Neural-network predictions for known or invented materials (not simulated directly):

## SnO2 (P42/mnm, #136), substitutional B on the Sn site (BSn)
an ML model of the study of a defect (r²SCAN, against HSE06's band edges) results
remark: further charges may be stable
defect formation energy E_f (EF at midgap, most favorable chemical potentials): 2.9 eV

## Fe2TiO5 (Cc), interstitial S
an ML model of the study of a defect (r²SCAN, against HSE06's band edges) results
remark: further charges may be stable
defect formation energy E_f (EF at midgap, most favorable chemical potentials): 2.4 eV

## SrSnF4 (P4/nmm, #129), H at an interstitial site (H(i)), defect formation energy minimized over growth conditions
ML-r²SCAN+rVV10 with HSE06 band edges results
remark: further charges may be stable
formation energy ΔEf with the Fermi level at the center of the bandgap: 1.5 eV

## Sc2TiO5 (Cmc21, #36), substitutional Ca on the Sc site (CaSc)
an ML model of the study of a defect (r²SCAN, against HSE06's band edges, with one trapped carrier's self-interaction removed) results
remark: further charges may be stable
defect formation energy E_f (EF at midgap, most favorable chemical potentials): 1.1 eV

## BaPdO2 (Pnma, #62), Ba vacancy (VBa), defect formation energy minimized over growth conditions
ML-r²SCAN with HSE06 band edges results
remark: further charges may be stable
formation energy ΔEf with the Fermi level at the center of the bandgap: 1.1 eV

## Ca3Al2As4 (C2/c), Be on Al's site, in the growth that favours it most
ML-r²SCAN with HSE06 band edges results
remark: further charges may be stable
formation energy ΔEf with the Fermi level at the center of the bandgap: -0.1 eV

## Cd2Zn2TeSe3 (C2, #5), substitutional Sb on the Te site (SbTe)
an ML model of the study of a defect (r²SCAN+rVV10, against HSE06's band edges) results
remark: further charges may be stable
defect formation energy E_f (EF at midgap, most favorable chemical potentials): 0.9 eV

## ScAl3N4 (Cm, #8), Al vacancy (VAl), defect formation energy minimized over growth conditions
ML-r²SCAN with HSE06 band edges results
remark: further charges may be stable
formation energy ΔEf with the Fermi level at the center of the bandgap: 6.0 eV